Surrogate-model predictions

With estimated HSE06, we obtain for the N_C-Ru_Si complex in 4H-SiC a binding energy (Fermi level at the valence band's top) of -1.1 eV.
Calculations on the nearest-neighbour pair of substitutional S on the Si site and Pd on the Si sublattice in diamond cubic Si with ML-estimated HSE06 yield a binding energy with pair and constituents neutral of 1.77 eV.
Calculations on the Al_Ge-Zr_Ge complex in alpha-quartz GeO2 [P3121] with ML-HSE06 yield a binding energy of the complex formed via Al_Ge(+1) + Zr_Ge(0) → Al_Ge–Zr_Ge(+1) of 0.39 eV.
With ML-predicted HSE06, we obtain for a Cu interstitial next to interstitial F in monoclinic HfO2 a fixed-charge binding energy for Cu_i(+2) + F_i(0) → Cu_i–F_i(+2) of 0.57 eV.
With estimated HSE06, we obtain for Li at a site normally held by Al next to Y substituting for Al in α-Al2O3 a complex binding energy with E_F at mid-gap of 0.24 eV.
With ML-estimated HSE06, we obtain for a nearest-neighbor pair of Se replacing a N atom and a Be atom occupying an Al site in wurtzite AlN a complex binding energy with E_F at the valence band's top of 2.26 eV.
With ML-HSE06, we obtain for a complex of a Ni atom occupying a Ti site and a Li atom at an interstitial site in anatase TiO2 a binding energy (positive if they attract) (Ni_Ti(0) + Li_i(+1) → Ni_Ti–Li_i(+1)) of 0.24 eV.
With ML-predicted HSE06, we obtain for one Ni atom in place of a host C atom immediately neighbouring one N atom in place of a host C atom in diamond a complex binding energy, N_C(+1) + Ni_C(0) → N_C–Ni_C(+1) of 2.09 eV.
Calculations on O on the P site paired with a vacancy on the In site in zinc-blende InP with ML-HSE06 yield a binding energy (positive if they attract) (O_P(+1) + v_In(-1) → O_P–v_In(0)) of 1.54 eV.
With ML-HSE06, we obtain for a vacant O site immediately neighbouring the Y_Zn substitutional defect in wurtzite ZnO a pair binding energy at total charge +3 of -1.09 eV.
With ML-HSE06, we obtain for the Mg_Mo substitutional defect immediately neighbouring C at a site normally held by S in 2H-MoS2 [P63/mmc] a binding energy (positive if they attract) (C_S(0) + Mg_Mo(-1) → C_S–Mg_Mo(-1)) of 0.94 eV.
Calculations on an extra H atom between lattice sites next to a single Ti atom replacing Ga in monoclinic Ga2O3 with ML-estimated HSE06 yield a pair binding energy at total charge +1 of 0.02 eV.